Estimates, from a fitted model

Columns: ML-estimated formation enthalpy [eV/atom]; ML-estimated volume per atom [Å³]
K$_{2}$UBi$_{6}$O$_{13}$, -1.76, 17.35
Th5In3, -0.38, 30.5
ThAl$_{3}$, -0.42, 21.5
NpP$_{2}$, -1.03, 19.00
NpNb$_{3}$, -0.04, 19.38
Ba9Pa2Se8S6, -2.22, 31.0
U3Ir, -0.34, 21.1
PaN$_{2}$, -1.82, 12.78
PuAl$_{3}$, -0.39, 19.18
Fd$\bar{3}$m MnPu$_{2}$, -0.15, 20.4